Estimates for ideal, clean interfaces

Pnma IrSi (011)/Pmn21 Ag3PSe4 (010) interface / ML-estimated r2SCAN+rVV10 (remark: this method failed a lab check: work of separation) / ideal work of separation (W_sep) 1.15 J m⁻²
Pm-3m Ti3AlC (100)/P4/nmm BaHfN2 (001) interface / ML-estimated r2SCAN+rVV10 (remark: this method failed a lab check: work of separation) / ideal work of separation (W_sep) 1.8 J m⁻²
Im-3m Cs(110) on P-3m1 ZrTe2(0001) / ML-estimated r2SCAN+rVV10 / ideal work of separation (W_sep) 0.85 J m⁻²
Fm-3m ScS (100)/I4/mmm Ba2ZrO4 (001) interface / ML-estimated r2SCAN+rVV10 (remark: this method failed a lab check: work of separation) / ideal work of separation (W_sep) 0.58 J m⁻²
P4/mmm NbIr (101)/I-4 Ni3P (101) interface / ML-estimated r2SCAN+rVV10 / ideal work of separation (W_sep) 4.05 J m⁻²
Pm-3m NdCd(100) on F-43m GaP(100) / ML-estimated r2SCAN+rVV10 (remark: this method failed a lab check: work of separation) / ideal work of separation (W_sep) 3.46 J m⁻²
P6/mmm YCu5 (10-10)/Fm-3m KI (100) interface / ML-estimated r2SCAN+rVV10 (remark: this method failed a lab check: work of separation) / ideal work of separation (W_sep) 0.48 J m⁻²
Ce(111) on HfO2(210) (polar orthorhombic hafnia structure) / ML-estimated r2SCAN+rVV10 (remark: this method failed a lab check: a work of adhesion's change between two substrates) / separation work 1.95 J m⁻²
Fm-3m ZrB12 (110)/Fm-3m Ir (111) interface / ML-estimated r2SCAN+rVV10 / ideal work of separation (W_sep) 5.76 J m⁻²
Fm-3m Ca (100)/Pnnm NiSb2 (010) interface / ML-estimated r2SCAN+rVV10 / ideal work of separation (W_sep) 2.47 J m⁻²
C2/m NbAs2 (001)/P-6m2 WC (10-10) interface / ML-estimated r2SCAN+rVV10 / ideal work of separation (W_sep) 3.48 J m⁻²
Fm-3m CoSi2(111) on Pnma TiSi(001) / ML-estimated r2SCAN+rVV10 / ideal work of separation (W_sep) 3.54 J m⁻²
P63/mmc Ru (0001)/P42/mnm CrO2 (110) interface / ML-estimated r2SCAN+rVV10 / ideal work of separation (W_sep) 1.92 J m⁻²
P63/mmc Ta2AlC(0001) on Pnma CaH2(001) / ML-estimated r2SCAN+rVV10 (remark: this method failed a lab check: work of separation) / ideal work of separation (W_sep) 1.76 J m⁻²
Cmc21 MoP2(010) on Pna21 MgSiN2(100) / ML-estimated r2SCAN+rVV10 (remark: this method failed a lab check: work of separation) / ideal work of separation (W_sep) 1.72 J m⁻²
P63/mmc Na3Sb (0001)/P-3m1 Li2CeP2 (0001) interface / ML-estimated r2SCAN+rVV10 / ideal work of separation (W_sep) 0.49 J m⁻²
P-3m1 PtS2 (0001)/Pnma Cd2GeAs4 (100) interface / ML-estimated r2SCAN+rVV10 / ideal work of separation (W_sep) 0.45 J m⁻²
Pnma NdBO3 (100)/Fm-3m SrO (100) interface / ML-estimated r2SCAN+rVV10 / ideal work of separation (W_sep) 0.81 J m⁻²
P6/mmm HfB2 (0001)/Fd-3m Si (100) interface / ML-estimated r2SCAN+rVV10 (remark: this method failed a lab check: work of separation) / ideal work of separation (W_sep) 4 J m⁻²
I41/amd Sn (110)/P4/nmm BaHI (001) interface / ML-estimated r2SCAN+rVV10 (remark: this method failed a lab check: work of separation) / ideal work of separation (W_sep) 0.24 J m⁻²
Pnma SrRuO3 (100)/Aem2 Ta3S2 (010) interface / ML-estimated r2SCAN+rVV10 / ideal work of separation (W_sep) 1.73 J m⁻²
P4/mmm FePt (101)/P63/mmc MnTe (0001) interface / ML-estimated r2SCAN+rVV10 (remark: this method failed a lab check: work of separation) / ideal work of separation (W_sep) 1.32 J m⁻²
Pm-3m TiRu (110)/R-3 CaPdF6 (01-12) interface / ML-estimated r2SCAN+rVV10 (remark: this method failed a lab check: work of separation) / ideal work of separation (W_sep) 4.43 J m⁻²
Pa-3 PdSb2 (111)/P-6m2 WC (10-10) interface / ML-estimated r2SCAN+rVV10 / ideal work of separation (W_sep) 2.41 J m⁻²
Fm-3m Th (111)/Fm-3m Pd (111) interface / ML-estimated r2SCAN+rVV10 / ideal work of separation (W_sep) 4.75 J m⁻²
P6/mmm TaB2 (10-12)/R-3m Bi2Te3 (0001) interface / ML-estimated r2SCAN+rVV10 (remark: this method failed a lab check: work of separation) / ideal work of separation (W_sep) 1.59 J m⁻²
Fm-3m LaSb(100) on P63/mmc Zn(10-10) / ML-estimated r2SCAN+rVV10 / ideal work of separation (W_sep) 1.12 J m⁻²
Fm-3m ScB12 (111)/Fd-3m YIr2 (111) interface / ML-estimated r2SCAN+rVV10 / ideal work of separation (W_sep) 5.6 J m⁻²
I4/mmm Ba4Sb2O (001)/P-3m1 Ba3MgNb2O9 (01-11) interface / ML-estimated r2SCAN+rVV10 / ideal work of separation (W_sep) 0.97 J m⁻²
Cmcm NiB(110) on P-4m2 Ga2AsP(001) [zincblende (100)] / ML-estimated r2SCAN+rVV10 (remark: this method failed a lab check: work of separation) / ideal work of separation (W_sep) 2 J m⁻²
F-43m ZnSe (110)/R-3m Bi2Te3 (0001) interface / ML-estimated r2SCAN+rVV10 / ideal work of separation (W_sep) 0.24 J m⁻²
P-6m2 ZrTe(10-11) on P4mm PbTiO3(100) / ML-estimated r2SCAN+rVV10 (remark: this method failed a lab check: work of separation) / ideal work of separation (W_sep) 2.12 J m⁻²